Machine-learning estimates, not calculations

At the ML-estimated r2SCAN+rVV10 level, tetragonal HfO2(001) with a ZnSe(100) overlayer shows a work of separation of 0.46 J/m².

According to ML-estimated r2SCAN+rVV10, TiB2(0001) with a ThGe(100) overlayer has a work of separation of 3.35 J/m².

At the ML-estimated r2SCAN+rVV10 level, Pd(111) with a LaRu2(111) overlayer shows a work of separation of 3.6 J/m².

According to ML-estimated r2SCAN+rVV10, VN(100) with a Ti3Al(10-10) overlayer has a work of separation of 3.68 J/m².